# Values estimated by a neural network for real and hypothetical materials (not simulated directly)

With ML-DFT (r2SCAN), we obtain for Ba4 C9 La3 Mg2 N9 O15 in R3 a high-frequency dielectric constant ε_∞ (r2SCAN) of 3.51.

With ML-DFT (r2SCAN), we obtain for glaserite-type K3LuV2O8 a clamped-ion dielectric permittivity ε(∞) of 3.18.

With ML-DFT (r2SCAN), we obtain for Lu2AlGaB4O12 in R-3 a clamped-ion dielectric permittivity ε(∞) of 3.29.

With ML-DFT (r2SCAN), we obtain for In11 La6 Nb1 O28 in C2 a clamped-ion dielectric permittivity ε(∞) of 4.37.

Calculations on SiAs4S8 in R3 with ML-DFT (r2SCAN) yield a high-frequency dielectric constant ε_∞ (r2SCAN) of 6.66.

With ML-r2SCANh, we obtain for Bi2 O4 Zn1 in P42/mbc a clamped-ion dielectric permittivity ε(∞) of 4.55.

With ML-DFT (r2SCAN), we obtain for Bi1 I5 Sn1 in C2/m a high-frequency dielectric constant ε_∞ (r2SCAN) of 6.25.

Calculations on As1 Nb1 O4 in Pnna with ML-DFT (r2SCAN) yield a high-frequency dielectric constant ε_∞ (r2SCAN) of 5.07.

With ML-HSE06, on the structure from r2SCAN+U, we obtain for CsAg2CaFe2(PO4)3 in C2/c a clamped-ion dielectric permittivity ε(∞) of 3.12.

With ML-hybrid DFT (HSE06), we obtain for I1 La1 O5 in C2/c a clamped-ion dielectric permittivity ε(∞) of 3.59.

Calculations on Ba2 Cu2 La2 O10 Pt1 Sr1 in C2/m with ML-hybrid DFT (HSE06) yield a clamped-ion dielectric permittivity ε(∞) of 4.53.

With ML-DFT (r2SCAN), we obtain for hafnium oxysulfide in P213 a high-frequency dielectric constant ε_∞ (r2SCAN) of 6.46.

With ML-r2SCAN and r2SCAN+rVV10, we obtain for Br1 C4 F6 Li1 Sb2 in I-4 a clamped-ion dielectric permittivity ε(∞) of 2.76.

Calculations on As2 Co1 O6 in P-31m with ML-PBEsol+U yield a clamped-ion dielectric permittivity ε(∞) of 4.41.

Calculations on B1 Ho3 O9 W1 in P-3m1 with ML-hybrid DFT (HSE06) yield a clamped-ion dielectric permittivity ε(∞) of 3.88.

With ML-hybrid DFT (HSE06), we obtain for Ag2InF5 in Cmcm a clamped-ion dielectric permittivity ε(∞) of 2.39.

With ML-DFT (r2SCAN), we obtain for Ga1 La1 Te2 in P21/m a high-frequency dielectric constant ε_∞ (r2SCAN) of 14.0.

Calculations on Hf3 O8 Pb1 in P2 with ML-hybrid DFT (HSE06) yield a clamped-ion dielectric permittivity ε(∞) of 4.44.

With ML-hybrid DFT (HSE06), we obtain for Ba1 Ca1 Ir2 Mn2 O12 in C2 a clamped-ion dielectric permittivity ε(∞) of 6.02.

Calculations on Ba4 Hf1 O12 Ti3 in I4mm with ML-hybrid DFT (HSE06) yield a clamped-ion dielectric permittivity ε(∞) of 4.77.

Calculations on As3 O9 V1 in Cc with ML-PBEsol+U yield a clamped-ion dielectric permittivity ε(∞) of 3.63.

With ML-DFT (r2SCAN), we obtain for Ca2 Ge2 Na2 Se2 Sr1 Te4 in R-3m a clamped-ion dielectric permittivity ε(∞) of 8.5.

With ML-DFT (r2SCAN), we obtain for Ga2 O6 Pb1 Sn1 in R-3 a clamped-ion dielectric permittivity ε(∞) of 4.18.

Calculations on S4 Sn1 Tl4 in Cc with ML-r2SCAN and r2SCAN+rVV10 yield a clamped-ion dielectric permittivity ε(∞) of 7.79.